A fitted model's guesses for materials that may not exist (not first-principles results)

When the single-layer h-BN/PdBi2 interface is calculated with ML-r²SCAN+rVV10, the unrelaxed W_sep is 0.27 J/m2.
When monolayer WSi2N4 on Pd(111) is calculated with ML-r²SCAN+rVV10, the unrelaxed W_sep is 0.62 J/m2.